compound; space group; system; theory; remark; ionization potential [eV]
Ga2O3(0001) surface; R-3c; from the bulk band edges; ML-r2SCAN meta-GGA; -; 7.06
LaO2(1 1 0) surface; P21/c; from the bulk band edges; ML-HSE06 hybrid DFT; -; 5.10
InSiPS(1 1 1) surface; P1; from the bulk band edges; ML-HSE06 hybrid DFT; -; 5.11
CaLaGaHfO6(0 1 0) surface; Pc; from the bulk band edges; ML-r2SCAN meta-GGA; -; 6.75
CaTm2Te4(0 0 1) surface; P2/m; from the bulk band edges; ML-r2SCAN meta-GGA; 4f levels left out; 3.38
SrGdAuTe3(1 7 0) surface; Cmcm; from the bulk band edges; ML-HSE06 hybrid DFT; -; 4.88
PaVF6(1 0 -1) surface; P2/m; from the bulk band edges; ML-HSE06 hybrid DFT; -; 4.75
ScAl2N3(0001) surface; P63mc; from the bulk band edges; ML-HSE06 hybrid DFT; -; 5.18
Ba2MgTe3(2 1 0) surface; Pnma; from the bulk band edges; ML-r2SCAN meta-GGA; -; 4.62
ZnHg2Te3(0 1 0) surface; Cmc21; from the bulk band edges; ML-r2SCAN+rVV10; -; 5.11
Cd2Si2AsP3; C2; (310) surface, from the bulk band edges; ML-r2SCAN meta-GGA; -; 5.50
Rh3IrP4Te4(0001) surface; R3; from the bulk band edges; ML-HSE06 hybrid DFT; -; 5.30
Cd2Si2As3P(1 0 0) surface; C2; from the bulk band edges; ML-HSE06 hybrid DFT; -; 5.60
NaNiF5(1 0 0) surface; C2/c; from the bulk band edges; ML-HSE06 hybrid DFT; -; 10.45
TlSeS2(0 1 0) surface; P1; from the bulk band edges; ML-HSE06 hybrid DFT; -; 5.14
KSiNH4F14(1 0 0) surface; P1; from the bulk band edges; ML-HSE06 hybrid DFT; -; 11.05
Fe(IO3)3; P63; (21-31) surface, from the bulk band edges; ML-r2SCAN meta-GGA; -; 7.68
Sr3InP3(1 3 1) surface; Cmce; from the bulk band edges; ML-HSE06 hybrid DFT; -; 3.74
ZnAl2Te3Se(0 1 1) surface; P1; from the bulk band edges; ML-r2SCAN+rVV10; -; 6.01
TmMoO4F; C2/m; (001) surface, from the bulk band edges; ML-r2SCAN meta-GGA; 4f levels left out; 9.26
LaSc3N4(0 1 0) surface; P2/c; from the bulk band edges; ML-r2SCAN meta-GGA; -; 2.83
GeO(SO4); C2/c; (0 1 0) surface plane, from the bulk band edges; ML-r2SCAN meta-GGA; -; 9.69
ScOF; P21/c; (012) surface, from the bulk band edges; ML-HSE06 hybrid DFT; -; 8.09
Ca6Hg2Ge3O14(1 1 0) surface; Pa-3; from the bulk band edges; ML-HSE06 hybrid DFT; -; 6.00
Co3Ir4O6F6; I-43m; (110) surface, from the bulk band edges; ML-r2SCAN+U; -; 5.88
Sb2S3(0 1 0) surface; P-1; from the bulk band edges; ML-HSE06 hybrid DFT; -; 6.14
As2Te2Se(0001) surface; R-3m; from the bulk band edges; ML-HSE06 hybrid DFT; -; 4.93
MgV4Sb2(PO4)6(2 0 -1) surface; C2; from the bulk band edges; ML-HSE06 hybrid DFT; -; 6.03
CuTaO3; P-1; (1-21) surface, from the bulk band edges; ML-r2SCAN+U; -; 5.85
SiSnB11P(1 0 0) surface; P21; from the bulk band edges; ML-HSE06 hybrid DFT; -; 5.63
MgY2SnN4; I-42m; (102) surface, from the bulk band edges; ML-HSE06 hybrid DFT; -; 4.50
Sr2HfS4(1 0 -2) surface; P21/m; from the bulk band edges; ML-r2SCAN+rVV10; -; 4.93